1. CeCdCl6 (space group P-31m, No. 162): ML-r2SCAN+U+rVV10 shifted to the HSE06 gap static electronic birefringence 0.091
2. Im-3m K(100) on Pnma Sb2S3(100): ML-r2SCAN+rVV10 minimum distance across the interface d_min 2.99 angstrom
3. SrMg2Ir2 (space group I4/mmm, No. 139): ML-r2SCAN reflectance at a wavelength of 633 nm 54.6 %
4. CaBiO2Br (space group Cmcm, No. 63): ML-r2SCAN reflectivity below the band gap 0.120
5. Y3InAg2Te2Se6 (space group C2/m): ML-r2SCAN+rVV10 interband ε2 at 1.25 eV 3.76
6. Co2TeO3 (space group P-3m1, No. 164): ML-r2SCAN+rVV10 interband ε2 at 5 eV 3.84
7. Hg14CuSn (space group P4/mmm): ML-r2SCAN mass per unit volume 12.4 g/cm3
8. Ca4RuMg3 (space group P4/mmm, No. 123): ML-r2SCAN average volume per atom 28.4 A^3/atom
9. Sr2MgRh2 (space group Immm, No. 71): ML-r2SCAN ρ·λ 19.9 ×10⁻¹⁶ Ω m²
10. Zn14MnCoO16 (space group Pmmm, No. 47): ML-r2SCAN+U C12 138 GPa
11. IrAl2Te (space group Cmcm, No. 63): ML-r2SCAN C13 33 GPa
12. Mn2CrF6 (space group P42/mnm, No. 136): ML-r2SCAN+U ΘCW -37 K